Learned estimates of DFT results (not calculations):

At the ML-r2SCAN level, the platinum–yttrium anti-site defect pair in monoclinic Y2Pt2O7 (P21/c) (charge: 0) shows a ΔE for site exchange of a nearby atom pair of 3.28 eV. At the ML-r2SCAN level, Ni and Ru on each other's sites in Mg2NiRu3B4 (P-4m2) (charge: 0) shows a ΔE for site exchange of a nearby atom pair of -0.22 eV. According to ML-r2SCAN, the nickel–aluminum anti-site defect pair in orthorhombic Al6Ni17As2P13 (Imm2) (charge: 0) has a ΔE for site exchange of a nearby atom pair of 1.47 eV. According to ML-r2SCAN, Ag and Mg on each other's sites in AgMg2InS4 (I-42m) (charge: 0) has a ΔE for site exchange of a nearby atom pair of 0.44 eV. According to ML-r2SCAN, the germanium–manganese anti-site defect pair in orthorhombic Sc3Mn3GeB4 (Amm2) (charge: 0) has a ΔE for site exchange of a nearby atom pair of 2.12 eV. At the ML-r²SCAN+rVV10 level, In and Sn on each other's sites in In4SnSe4 (Pa-3) (charge: 0) shows a ΔE for site exchange of a nearby atom pair of 0.56 eV. At the ML-r2SCAN level, the arsenic–boron anti-site defect pair in trigonal ZnBAsO5 (P3121) (charge: 0) shows a ΔE for site exchange of a nearby atom pair of 2.70 eV. According to ML-r2SCAN, the tellurium–selenium anti-site defect pair in rhombohedral ordered HgSe0.5Te0.5 (R3m) (charge: 0) has a ΔE for site exchange of a nearby atom pair of 0.06 eV. According to ML-r2SCAN, the nickel–cobalt anti-site defect pair in cubic Co5Ni3 (Im-3m) (charge: 0) has a ΔE for site exchange of a nearby atom pair of 0.00 eV. According to ML-r2SCAN, the cobalt–gallium anti-site defect pair in hexagonal Sc6CoGa2 (P-62m) (charge: 0) has a ΔE for site exchange of a nearby atom pair of 0.72 eV. According to ML-r2SCAN, the chromium–gallium anti-site defect pair in tetragonal Cr6Ga3Tc2C2N3 (P4/nmm) (charge: 0) has a ΔE for site exchange of a nearby atom pair of 1.95 eV. According to ML-r2SCAN, the platinum–silicon anti-site defect pair in tetragonal ScPt2Si2 (I4/mmm) (charge: 0) has a ΔE for site exchange of a nearby atom pair of 1.76 eV. According to ML-r2SCAN, the tantalum–nickel anti-site defect pair in tetragonal TaNi2Al9 (P4/mmm) (charge: 0) has a ΔE for site exchange of a nearby atom pair of 1.08 eV. At the ML-r2SCAN level, the iron–lanthanum anti-site defect pair in hexagonal La3Sc2Al4Fe6 (P63/mmc) (charge: 0) shows a ΔE for site exchange of a nearby atom pair of 2.69 eV. According to ML-r2SCAN, the aluminum–osmium anti-site defect pair in B2 OsAl (charge: 0) has a ΔE for site exchange of a nearby atom pair of 1.96 eV. According to ML-r2SCAN, the gold–ruthenium anti-site defect pair in tetragonal La2RuAuAs (P4/mmm) (charge: 0) has a ΔE for site exchange of a nearby atom pair of 1.34 eV. According to ML-r2SCAN, the strontium–calcium anti-site defect pair in cubic Sr2CaMoO6 (Fm-3m) (charge: 0) has a ΔE for site exchange of a nearby atom pair of 1.38 eV. At the ML-r2SCAN level, Cr and Ir on each other's sites in V6Cr5Ir (Immm) (charge: 0) shows a ΔE for site exchange of a nearby atom pair of -0.10 eV. According to ML-r2SCAN, the ruthenium–strontium anti-site defect pair in hexagonal SrRu2 (P63/mmc) (charge: 0) has a ΔE for site exchange of a nearby atom pair of 3.34 eV. According to ML-r2SCAN, the lutetium–gadolinium anti-site defect pair in rhombohedral Lu3GdO6 (R-3) (charge: 0) has a ΔE for site exchange of a nearby atom pair of 0.11 eV. At the ML-r2SCAN level, the aluminum–palladium anti-site defect pair in monoclinic La7Al8Zn5Pd3 (C2/m) (charge: 0) shows a ΔE for site exchange of a nearby atom pair of 0.23 eV. At the ML-r²SCAN+U level, the molybdenum–yttrium anti-site defect pair in orthorhombic Y2MoO5 (Pnma) (charge: 0) shows a ΔE for site exchange of a nearby atom pair of 2.16 eV. At the ML-r2SCAN level, the iridium–thorium anti-site defect pair in hexagonal Th4Mg9Sc3Ir2 (P-62m) (charge: 0) shows a ΔE for site exchange of a nearby atom pair of 2.31 eV. At the ML-r²SCAN+rVV10 level, Zn and Cu on each other's sites in Cu2ZnSiTe4 (I-42m) (charge: 0) shows a ΔE for site exchange of a nearby atom pair of 0.21 eV.